A fitted model's guesses for possibly hypothetical materials:

With ML-r²SCAN+rVV10, we obtain for Ge6Sb4Te9As8Se3 in P4mm a phonon cut-off frequency ν$_{max}$ of 235 cm-1. Calculations on CeCaLi$_{2}$F$_{8}$ in P1, No. 1 with ML-r2SCAN yield a phonon cut-off frequency ν$_{max}$ of 580 cm-1.